Estimates, from a fitted model

So the ML-estimated refractive index of Rb2TeClF5 is 1.51.
Caption: Cd1.88Cr0.12Si0.44Sn0.55Bi0.01 unit cell. ML-estimated shear modulus: 21.2 GPa.
yeah Zr1.12Sr0.0784Pt0.9016Sb0.9 (zirconium strontium platinum antimonide) has an ML-estimated transverse sound velocity of 2.65 km/s
Worth remembering: Ag3BiS3 (silver bismuth sulfide) has an ML-estimated average volume per atom of 23.6 Å³.
Datasheet — NbAs3Se0.17S3.83
ML-estimated thermal conductivity ........ 0.009 W/(cm K)
CsDy2Br7 (cesium dysprosium bromide) (P21/c, no. 14) (RT): ML-estimated direct energy gap = 5.18 eV
CPd2 has an ML-estimated enthalpy of formation that is 0.08 eV/atom.
The ML-estimated Debye temperature of Er2SrAl2O7 (erbium strontium aluminum oxide) is generally given as 525 kelvin.
fwiw the ML-estimated direct bandgap of ZrSi3Sb4Ir2 is 1.09 electron volts
For CeInSTe2: ML-estimated band gap ≈ 1.21 eV
Here, Dy4Eu2Ge4TeO16 has an ML-estimated electronic dielectric constant of 2.52.
Just to confirm, the room-temperature ML-estimated formation enthalpy of Li3Gd2Re3O15 (lithium gadolinium rhenium oxide) is -2.36 eV per atom.
The ML-estimated band-gap energy of Tm4GaBiS9 (thulium gallium bismuth sulfide) (room temperature) is 2.19 eV.
Answer: the room-temperature ML-estimated band gap of HgS0.9Se0.1 is 1.19 eV.
It is known that BaGe3Ir has an ML-estimated Debye temperature of 250 kelvins.
At 300 K, Ta2Mo4OF10 has an ML-estimated highest phonon frequency ω_max of 736 cm^-1.